Estimates, from a fitted model

Columns: ML-estimated Debye temperature [K]; ML-estimated bulk modulus [GPa]; ML-estimated volume per atom V₀ [Å³ per atom]; ML-estimated melting point T_m [kelvins]; ML-estimated heat of formation [eV atom⁻¹]
BaPdSb2, 218 60 27.9 1356 -0.8
Zn0.66Ni2.34S4, 365 98 15.67 1183 -0.51
CoRuPSi [F-43m, No. 216], 460 205 12.21 1570 -0.57
Sc2CdGa2, 333 81 19.72 1408 -0.57
LaSmDyYZrNi5, 226 74 20.2 1253 -0.36
Ge2P3Se2, 221 22.2 23.8 810 -0.21
Mo10Si6C, 532 247 13.72 2221 -0.37
La0.94Tb0.06Ga2, 307 68 23.7 1664 -0.71
HTi2, 515 124 12.31 1545 -0.27
YbB2Ir3 [P6/mmm, No. 191], 327 273 12.89 2313 -0.64
Ta0.8Ni0.9Co0.1Sb, 282 137 17.76 1546 -0.33
CsAgI2, 98.9 13.6 41.3 702 -1.1
SrBa2As2, 181 30.5 36.3 1545 -1.2
BaGa9Co2, 313 76 17.83 1040 -0.33
Al1.54Co0.46, 533 118 14.52 1342 -0.38
Te2IrAs6, 268 80 22.4 1123 -0.28
C14 YRu2, 264 173 17.72 2020 -0.26
CaPPt, 291 108 19.54 1683 -1.2
Bi3Cr3O2, 187 60 19.10 1167 -0.73
Zr0.98Ta0.02S0.97Se1.03, 237 36.7 23.8 1563 -1.6
NbB2Rh2, 400 277 11.18 1973 -0.60
Cd2Pb [Fm-3m, No. 225], 124 41.2 26.4 472 0.04
TbNi2As2, 309 112 15.69 1727 -0.9
SmNiSi [P63/mmc, No. 194], 292 107 18.88 1646 -0.80
CrTe4, 167 34.9 28.6 968 -0.21
Sc0.7Ta0.3, 274 77 22.3 1718 -0.03
Pb0.6Bi0.4, 105 41.3 31.4 505 -0.06
Nb0.6B2Mo0.4, 816 287 8.76 2968 -0.61
Co7Mn3B8, 671 260 8.46 1715 -0.36
Ba2Cu5O6, 293 69 15.29 1452 -1.4
Ti0.1816Nb0.2Al0.892Ni0.7264, 479 149 13.70 1613 -0.57
LuAuGe2, 223 106 19.10 1245 -0.55